Estimated by a model fitted to DFT

zinc-blende CdTe, I occupying one Te site and Hf occupying one Cd site side by side; surrogate HSE06; binding energy (positive if they attract) (Hf_Cd(0) + I_Te(+1) → Hf_Cd–I_Te(+1)): 0.34 eV
monoclinic ZrO2, substitutional Sc on the Zr sublattice beside Cd at a Zr site; estimated HSE06; fixed-charge binding energy (q = -3): -0.27 eV
α-quartz SiO2, Ca on Si's site next to Na on Si's site; ML-predicted HSE06; complex binding energy with E_F at the valence band's top: -1.55 eV
aluminium nitride (AlN), migration of the vanadium interstitial, charge state +1; surrogate r2SCAN; migration barrier: 2.46 eV